Estimated by a model fitted to DFT

ML-predicted HSE06 hybrid DFT run on alpha-Al2O3 (R-3c), Cl on O's site next to interstitial O finished: binding energy Eb (energy cost of separating the pair) for EF at the VBM = -0.02 eV
ML-estimated HSE06 hybrid DFT run on monoclinic hafnium(IV) oxide, W-W pair (W_Hf–W_Hf) finished: binding energy Eb (energy cost of separating the pair) for (W_Hf–W_Hf) (q = +4) from W_Hf (q = +2) + W_Hf (q = +2) = -0.59 eV
ML-predicted HSE06 hybrid DFT run on C (Fd-3m), Sn on C's site next to interstitial Na finished: binding energy Eb (energy cost of separating the pair) for EF at the VBM = 0.03 eV
estimated HSE06 hybrid DFT run on wurtzite gallium mononitride (P6₃mc), Ge-W pair (Ge_Ga–W_Ga) finished: binding energy Eb (energy cost of separating the pair) for (Ge_Ga–W_Ga) (q = 0) from Ge_Ga (q = +1) + W_Ga (q = 0) + e⁻ = 0.05 eV
ML-HSE06 hybrid DFT run on wurtzite aluminium nitride (P6₃mc), C-W pair (C_N–W_Al) finished: binding energy Eb (energy cost of separating the pair) for neutral pair from neutral constituents = 3.7 eV
ML-HSE06 hybrid DFT run on calcium difluoride (CaF₂) (Fm3̄m), F-Ni pair (Fᵢ–Niᵢ) finished: binding energy Eb (energy cost of separating the pair) for (Fᵢ–Niᵢ) (q = -2) from Fᵢ (q = -1) + Niᵢ (q = -1) = -0.22 eV
ML-estimated HSE06 hybrid DFT run on 2H-moly disulfide (P6₃/mmc), Fe-Hf pair (Fe_Mo–Hf_Mo) finished: binding energy Eb (energy cost of separating the pair) for neutral pair from neutral constituents = 0.05 eV
ML-predicted HSE06 hybrid DFT run on beta-gallium sesquioxide, Ag-Sb pair (Ag_Ga–Sb_Ga) finished: binding energy Eb (energy cost of separating the pair) for EF at the CBM = 0.29 eV